Values estimated by a neural network for known or invented materials

ML-DFT (r2SCAN) run on Tm2Lu6Zr15Fe5C12 (Cm) finished: ħω_p = 1.45 eV